compound & symmetry & functional & difference between the lowest direct and fundamental band gaps (E_dir − Eg) in DD-r2SCANH [eV] \\
\hline
Ge2HfSn2S6 & C2/m & ML-DD-r2SCANH with spin-orbit coupling & 0.276 \\
LiIn2Al2As3Se2 & I-4m2 & ML-DD-r2SCANH with spin-orbit coupling & 0.003 \\
Ba2InGa2Te11 & C2/m & ML-DD-r2SCANH with spin-orbit coupling & 0.075 \\
CdCu2Ge3Te5S & Cm & ML-DD-r2SCANH with spin-orbit coupling & 0.099 \\
CaAl2Te4 & I422 & ML-DD-r2SCANH with spin-orbit coupling & 0.201 \\
LiMg4H13Ru2 & P1 & ML-DD-r2SCANH with spin-orbit coupling & 0.125 \\
Sr3AlP3 & Cmce & ML-DD-r2SCANH with spin-orbit coupling & 0.017 \\
Cu2In2SiS6 & Pc & ML-DD-r2SCANH with spin-orbit coupling & 0.001 \\
Hg3Ta4O12F2 & R-3m & ML-DD-r2SCANH with spin-orbit coupling & 0.222 \\
SrCs2P2 & P63/mmc & ML-DD-r2SCANH with spin-orbit coupling & 0.267 \\
ZnBe3Se4 & R3m & ML-DD-r2SCANH with spin-orbit coupling & 0.579 \\
Ba3Pb2(SbO3)3Cl & C2221 & ML-DD-r2SCANH with spin-orbit coupling & 0.053 \\
Ca4Mg2Si5Se16 & P21/m & ML-DD-r2SCANH with spin-orbit coupling & 0.019 \\
SrZrSi3O9 & P-6c2 & ML-DD-r2SCANH with spin-orbit coupling & 0.118 \\
ZnZrN2 & P3m1 & ML-DD-r2SCANH with spin-orbit coupling & 0.621 \\
K2Sr2(CO3)3 & Amm2 & ML-DD-r2SCANH & 0.015 \\
ordered Sr0.25Ca0.75ZrScBO6 & P21/c & ML-DD-r2SCANH with spin-orbit coupling & 0.005 \\
TlAuHg2Cl6 & P1 & ML-DD-r2SCANH with spin-orbit coupling & 0.142 \\
XeIO3F & P21/c & ML-DD-r2SCANH with spin-orbit coupling & 0.063 \\
Sr3Bi2Al2O3 & P63 & ML-DD-r2SCANH & 0.096 \\
LiCdInSe3 & C2221 & ML-DD-r2SCANH with spin-orbit coupling & 0.000 \\
CaGa2Se4 & I422 & ML-DD-r2SCANH with spin-orbit coupling & 0.309 \\
RbGaSe2 & I-42d & ML-DD-r2SCANH with spin-orbit coupling & 0.000 \\
SrGaCuSe3 & P21/m & ML-DD-r2SCANH with spin-orbit coupling & 0.031 \\